ML estimates:

We ran ML-r²SCAN on the (101) surface of RuS2 (space group Pnnm) and found that its E_vac − E_VBM is 4.9 eV.